formula & symmetry & case & functional & remark & result \\
\hline
(100)-oriented tetragonal GeSiO4 surface & I-4, tetragonal & - & ML-r²SCAN+rVV10 & - & valence band maximum below the vacuum level 8.7 eV \\
non-crystalline 37HfO$_{2}$·32BaO·31ZrO$_{2}$ & - & - & ML-r²SCAN+rVV10 & a learned potential made the glass & formation energy -3.6 eV atom⁻¹ \\
La3ScNi3Pt & Pmm2 & - & ML-r2SCAN meta-GGA & - & K0 69 GPa \\
monoclinic Hg3Cd2MgTe6 & C2, monoclinic & - & ML-HSE06 with spin-orbit coupling where it matters, averaged at 300 K, over all directions & - & HSE06 mean hole effective mass mh* 0.5 m_e \\
Sc2TiO5 & C2221 & - & ML-HSE06 hybrid DFT & - & electronic part of the relative permittivity (εel) 4.2 \\
orthorhombic NiTi2B & Cmcm, orthorhombic & - & ML-r2SCAN meta-GGA & - & estimated band gap Eg 0.0 eV \\
AgKSiTeS2 & C2/m & - & ML-r²SCAN+rVV10 & - & conduction-band effective mass 0.6 m_e \\
Tl(0001) on TiSi2(010) (C49 structure) & - & - & ML-r²SCAN+rVV10 & this method failed a lab check & work of separation 1.2 J/m^2 \\
(001)-oriented monoclinic Ba2Ge7O11 surface & C2/m, monoclinic & from the bulk band edges & ML-HSE06 hybrid DFT & - & valence band maximum below the vacuum level 5.3 eV \\
monoclinic Sn2Mg2HfTe3Se17 & C2, monoclinic & - & ML-r²SCAN+rVV10 & - & conduction-band effective mass 0.4 m_e \\
Pr2GeS & P4/mmm & - & ML-HSE06 hybrid DFT & 4f levels left out & estimated band gap Eg 0.0 eV \\
(010)-oriented orthorhombic Pd4SiSb surface & Pnma, orthorhombic & - & ML-r2SCAN meta-GGA & - & WF 4.6 eV \\
(113)-oriented tetragonal BiCu2Sc5 surface & P4/mmm, tetragonal & - & ML-r2SCAN meta-GGA & - & specific surface energy 1.2 J/m^2 \\
orthorhombic BaCS3 & Pmmn, orthorhombic & - & ML-r2SCAN meta-GGA & - & static dielectric constant ε0 12 \\
(100)-oriented monoclinic In2Te2S surface & C2/m, monoclinic & from the bulk band edges & ML-HSE06 hybrid DFT & - & valence band maximum below the vacuum level 6.0 eV \\
1L-SnS/Cu3Au (111) & - & - & ML-r²SCAN+rVV10 with HSE06 band edges & this method failed a lab check & Ec − EF at the interface 1.0 eV \\
In0.25Ga0.75As0.1875Sb0.8125/CdSe0.8125S0.1875, pseudomorphic on InAs(001) & - & - & ML-HSE06 + SOC & this method failed a lab check & conduction band offset Ec(CdS0.1875Se0.8125) − Ec(In0.25Ga0.75As0.1875Sb0.8125) -0.4 eV \\
SrMoO4 (001) contacted by HfC (100) & - & - & ML-r²SCAN+rVV10 with HSE06 band edges & this method failed a lab check & Ec − EF at the interface 0.8 eV \\
orthorhombic GaAu3Sc2 & Pmm2, orthorhombic & - & ML-r2SCAN meta-GGA & - & ħω_p 4.6 eV \\
orthorhombic Ga4CdSb4Se & Imm2, orthorhombic & Se diffusing interstitially, path: the easiest & ML-r²SCAN+rVV10 on a learned potential's paths & - & Em 0.6 eV \\
interface between Co (0001) and LaInO3 (010) & - & - & ML-r²SCAN+rVV10 & this method failed a lab check & work of separation 2.4 J/m^2 \\
CeTh6ZrO16 & R-3m & - & ML-GW (G0W0 from r²SCAN) & - & estimated band gap Eg 3.9 eV \\
Hg0.125Zn0.875Se0.625Te0.375/Al0.375In0.625As, pseudomorphic on GaAs(110) & - & - & ML-HSE06 + SOC & this method failed a lab check & conduction band offset Ec(In0.625Al0.375As) − Ec(Hg0.125Zn0.875Se0.625Te0.375) -0.2 eV \\
BaTi0.5Hf0.5O3/BaSnO3, pseudomorphic on Ba0.5Ca0.5Hf0.5Ti0.5O3(001) & - & - & an ML model of a dielectric-dependent hybrid + SOC & this method failed a lab check & conduction band offset Ec(BaSnO3) − Ec(BaHf0.5Ti0.5O3) -1.3 eV \\
P2O5 (100)/Ge (111) junction, lattice match 3 & - & - & ML-r²SCAN+rVV10 with HSE06 band edges & - & valence band offset Ev(P2O5) − Ev(Ge) -6.4 eV \\
monoclinic ZnCu2Tm2 & Cm, monoclinic & - & ML-r2SCAN meta-GGA & - & electrical resistivity at 300 K 44 μΩ·cm \\
triclinic WSc3O7 & P1, triclinic & - & ML-r²SCAN+U & - & G 84 GPa \\
K3AgMnCl6 & Pbcm & - & ML-r²SCAN+U+rVV10 & - & G 13 GPa \\
orthorhombic InRbTeSe & Fmmm, orthorhombic & T/K = 300 & ML-r2SCAN meta-GGA & - & κL (isotopically pure) 0.7 W/(m·K) \\
orthorhombic Be4SSe3 & Pmm2, orthorhombic & - & ML-B3LYP & - & static dielectric constant ε0 7 \\
trigonal Sn2Ba2Li2Te5 & P-3m1, trigonal & - & ML-r2SCAN meta-GGA & - & K0 33 GPa \\
1L-ZrSe3/HfSiS & - & - & ML-r²SCAN+rVV10 with HSE06 band edges & this method failed a lab check & Ec − EF at the interface 0.4 eV \\